Compound	Symmetry	Method	Minimum principal-axis bare plasma energy ħω_p,min [eV]
Y₂Cu₂In	No. 127	ML-DFT-r2SCAN	3.3
ScGa2Al6	C2/m	ML-DFT-r2SCAN	5.8
LaYTe₂	No. 166	ML-r2SCAN+rVV10	4.9
Hf₃Co₄Ge₄	No. 71	ML-DFT-r2SCAN	1.8
La2Cu2NiAg4Au2	Amm2	ML-DFT-r2SCAN	3.2
Hf₄Cu₇ZnSi₈	No. 111	ML-DFT-r2SCAN	2.1
Zn₆In₂₇Sn₆Ge₃Rh₁₄	No. 187	ML-DFT-r2SCAN	2.4
Ti₂NiCo₂	No. 71	ML-DFT-r2SCAN	2.9
MnAl₂Ga₄CuPt₄Rh₄	No. 123	ML-DFT-r2SCAN	3.7
Mg₂Rh₃Zn	No. 164	ML-DFT-r2SCAN	6.1
Zn₂InCu₂Pt	No. 6	ML-DFT-r2SCAN	6.5
La₅Co₃ReSi₁₀	No. 127	ML-DFT-r2SCAN	1.5
LaIn₈Al₄	No. 139	ML-DFT-r2SCAN	5.5
Ru₂PdAl₃	No. 123	ML-DFT-r2SCAN	4.2
Lu2Sn4Te3Se6	C2221	ML-r2SCAN+rVV10	1.0
ordered CaIn₀.₅Al₃.₅	No. 115	ML-DFT-r2SCAN	2.3